Estimates for ideal, clean interfaces

surrogate r2SCAN+rVV10 gives Pbcn FeAl3Si2(100) on I41/amd WB(001) a work of separation of 3.06 J m⁻².